Machine-learning estimates for known or invented materials (not simulated directly)

We ran ML-r²SCAN+rVV10 on glassy (Al2O3)0.352(La2O3)0.211(GeO2)0.25(TeO2)0.188 (remark: a learned potential made the glass) and found that its elastic modulus (E) is 87 GPa. We ran ML-r²SCAN+rVV10 on glassy Mo26S74 (remark: a learned potential made the glass) and found that its elastic modulus (E) is 31.0 GPa. When glassy Zr6B49N45 (2.778 g/cm3) is calculated with ML-r²SCAN+rVV10 (remark: a learned potential made the glass), the elastic modulus (E) is 334 GPa. When glassy Si0.9B0.05Mg0.05O1.676N0.166 is calculated with ML-r²SCAN+rVV10 (remark: a learned potential made the glass), the elastic modulus (E) is 78 GPa. When glassy (La2O3)0.495(Nb2O5)0.306(TiO2)0.198 is calculated with ML-r²SCAN+rVV10 (remark: a learned potential made the glass), the elastic modulus (E) is 81 GPa. When glassy (Y2O3)0.378(WO3)0.601(P2O5)0.021 is calculated with ML-r²SCAN+rVV10 (remark: a learned potential made the glass), the elastic modulus (E) is 69 GPa. We ran ML-r²SCAN+rVV10 on amorphous Si59Ni41 oxynitride with 6% N (remark: a learned potential made the glass) and found that its elastic modulus (E) is 80 GPa. We ran ML-r2SCAN meta-GGA on amorphous Cu32Zr40Pt14B14 (remark: a learned potential made the glass; the modulus is about 15% above a fully relaxed glass's) and found that its elastic modulus (E) is 101 GPa.